Machine-learning estimates, not calculations

estimated HSE06 run on monoclinic HfO2 (space group No. 14), Be interstitial defect neighboring a P atom occupying an O lattice site (remark: shallow levels aren't counted) finished: transition level above valence band (+7/+5) = 1.59 eV
surrogate HSE06 run on rutile GeO2 (space group No. 136), Zr atom occupying a Ge lattice site neighboring a F atom occupying an O lattice site finished: binding energy (positive if they attract) (between neutral defects) = 0.17 eV
ML-HSE06 run on β-Ga2O3 (space group No. 12), N interstitial defect neighboring a B atom occupying a Ga lattice site (remark: shallow levels aren't counted) finished: transition level above valence band (0/-1) = 2.96 eV
ML-estimated HSE06 run on wurtzite ZnO, Se atom occupying an O lattice site neighboring a Sb atom occupying a Zn lattice site (remark: shallow levels aren't counted) finished: transition level below conduction band (+2/+1) = 0.91 eV
estimated HSE06 run on InGaZnO4 (space group P2/m), Mn on Ga's site next to Zn on Ga's site, an ordered alloy finished: binding energy (positive if they attract) (between neutral defects) = 1.08 eV
ML-estimated HSE06 run on hexagonal BN, Na atom occupying a B lattice site neighboring a N-on-B antisite finished: binding energy (positive if they attract) (between neutral defects) = 3.3 eV
estimated HSE06 run on wurtzite BeO (space group P63mc), Ga on Be's site next to a vacancy of O finished: binding energy (positive if they attract) (Ga_Be(-1) + v_O(-2) → Ga_Be–v_O(-3)) = 3.67 eV
surrogate HSE06 run on wurtzite GaN (space group No. 186), Re atom occupying a Ga lattice site neighboring a B atom occupying a Ga lattice site finished: binding energy (positive if they attract) (B_Ga(0) + Re_Ga(+1) → B_Ga–Re_Ga(+1)) = 0.25 eV
ML-HSE06 run on hexagonal La2O3, Ca atom occupying a La lattice site neighboring a C atom occupying an O lattice site finished: binding energy (positive if they attract) (between neutral defects) = 2.89 eV
ML-estimated HSE06 run on 4H-SiC, S atom occupying a C lattice site neighboring a Cr atom occupying a C lattice site finished: binding energy (positive if they attract) (Cr_C(0) + S_C(0) → Cr_C–S_C(0)) = 0.71 eV
ML-estimated HSE06 run on cubic CdTe, Na atom occupying a Cd lattice site neighboring a Mn atom occupying a Cd lattice site (remark: shallow levels aren't counted) finished: transition level above valence band (0/-1) = 0.52 eV
surrogate HSE06 run on cuprite Cu2O, Cr interstitial defect neighboring a Cu-site vacancy (remark: shallow levels aren't counted) finished: transition level above valence band (+1/0) = 1.54 eV
estimated HSE06 run on rutile SnO2, H interstitial defect neighboring a Ge atom occupying a Sn lattice site finished: binding energy (positive if they attract) (between neutral defects) = 0.21 eV
ML-estimated r2SCAN run on TaN (space group No. 187), V_N-mediated Al_N diffusion, WC-type finished: migration barrier = 5.18 eV
estimated HSE06 run on LiTaO3 (space group No. 161), interstitial N (N_i) diffusion, rhombohedral, q = -1 finished: migration barrier = 1.12 eV
ML-predicted HSE06 run on GaAs (space group No. 216), interstitial Ta (Ta_i) diffusion, zinc-blende, q = 0 finished: migration barrier = 1.66 eV
estimated HSE06 run on monoclinic ZrO2 (space group P21/c), Sr on Zr's site next to interstitial vanadium (V, which isn't a vacancy) finished: binding energy (positive if they attract) (Fermi level at the conduction band's bottom) = 0 eV
surrogate HSE06 run on HfZrO4 (space group No. 7), Zr-site vacancy neighboring a Li atom occupying a Hf lattice site, chemically ordered alloy finished: binding energy (positive if they attract) (Li_Hf(-3) + v_Zr(-4) → Li_Hf–v_Zr(-7)) = -1.28 eV
ML-predicted HSE06 run on quartz (SiO2) (space group No. 154), H interstitial defect neighboring a Si-site vacancy finished: binding energy (positive if they attract) (v_Si(-1) + H_i(+1) → v_Si–H_i(0)) = 3.61 eV
surrogate r2SCAN run on TiO2 (space group No. 136), V_Ti-mediated Ca_Ti diffusion, rutile, q = -6 finished: migration barrier = 1.86 eV
surrogate r2SCAN run on Y2O3 (space group Ia-3), As migration by the interstitial mechanism, bixbyite, charge +5 finished: migration barrier = 2.15 eV
ML-HSE06 run on GaP (space group No. 216), interstitial Si (Si_i) diffusion, zinc-blende, q = +2 finished: migration barrier = 1.24 eV
ML-estimated HSE06 run on zincblende SiGe (space group No. 216), Na interstitial defect neighboring a Li interstitial defect, chemically ordered alloy finished: binding energy (positive if they attract) (Li_i(+1) + Na_i(+1) + 2 e⁻ → Li_i–Na_i(0)) = 0.13 eV
ML-estimated r2SCAN run on Cu (space group Fm-3m), K migration by the vacancy mechanism, fcc, on Cu's site, paired with a vacancy of Cu finished: migration barrier = 1.3 eV